* Mo2 Pd8 Si3 Sn2 (space group P$\bar{6}$2m): ML-r2SCAN meta-GGA imaginary part of the interband dielectric function at 5 eV 8.41
* chromic anhydride (space group P2$_{1}$/m): ML-HSE06 hybrid DFT Δn 0.455
* calcium lanthanum bismuth antimonide Ca$_{6}$La$_{2}$Bi$_{3}$Sb$_{3}$ (space group R$\bar{3}$): ML-r²SCAN and r²SCAN+rVV10 highest polar LO phonon frequency 209 cm-1
* CsZr4O8 (space group P312): ML-r2SCAN meta-GGA wavelength of the reflectance dip 632 nm